Machine-learning estimates, not calculations

compound & functional & remark & ideal work of separation [J/m²] \\
\hline
Hf2Si(001) on top of ScAl3(100) & ML-r²SCAN+rVV10 & - & 3.96 \\
P6/mmm LaGa2(0001) on Pm-3n Cr3Si(111) & ML-r²SCAN+rVV10 & - & 3.79 \\
AlB2-type YSi2(10-11) on top of PrMg(110) & ML-r²SCAN+rVV10 & - & 1.98 \\
ZrRu(110) on top of TaSe3(001) & ML-r²SCAN+rVV10 & - & 2.33 \\
Fm-3m Co2MnSi(111) on P4/mmm K2PdCl4(100) & ML-r²SCAN+rVV10 & this method failed a lab check: work of separation & 0.96 \\
Pd7Se4(100) on top of Ni3B(001) & ML-r²SCAN+rVV10 & - & 3.49 \\
P21/m Pt6Si5(001) on P63/mmc Nb2GaC(0001) & ML-r²SCAN+rVV10 & - & 4.57 \\
NdRhO3(100) on top of BiAlO3(11-20) & ML-r²SCAN+rVV10 & - & 2.96 \\
GdVO4(100) on top of ZrGeO4(112) & ML-r²SCAN+rVV10 & - & 1.84 \\
I4/m Zr5Te4(100) on Pnma Ni2Si(100) & ML-r²SCAN+rVV10 & - & 1.7 \\
Mo(100) on top of NaI(100) & ML-r²SCAN+rVV10 & this method failed a lab check: work of separation & 0.8 \\
Zr(0001) bonded to ZnTiO3(0001) & ML-r²SCAN+rVV10 & this method failed a lab check: a work of adhesion's change between two substrates & 2.45 \\